Surrogate-model predictions

Q: What does surrogate r2SCAN give for migration of the Ta interstitial in GaN [P6_3mc] (wurtzite, 5+ charge state)?
A: The migration barrier is 1.84 eV.

Task: estimate the estimated HSE06 result for the Be–N complex (Be_C–N_i) in cubic diamond (C).
Answer: binding energy for E_F at the VBM (positive if bound) 5.42 eV